ML-r2SCAN with hybrid band edges predicts that a-Ga0.7In0.3O1.09P0.27 deposited on GaN (remark: a learned potential made the glass; this method failed a lab check) has an electron barrier of -0.19 eV.
ML-r2SCAN gives Si0.57La0.38Al0.05O1.78 glass (remark: a learned potential made the glass) an estimated gap with tail states of 4.55 eV.